Estimates, from a fitted model

For each compound: ML-estimated atomic volume [Å³]; ML-estimated formation enthalpy per atom [eV/atom]
NaThP₂H₂CO₇ | 12.37 -2.31
KU0.8Re0.2B5O11F | 12.60 -2.76
FeThB₄ | 10.53 -0.59
GaNi₂U | 15.57 -0.39
In₈NpGd₂N₃ | 21.1 -0.55
Rb2UNb2O10 | 17.12 -2.86
MgPd₂Th | 20.4 -0.79
W₄U₄Na₂O₂₄S | 15.03 -2.64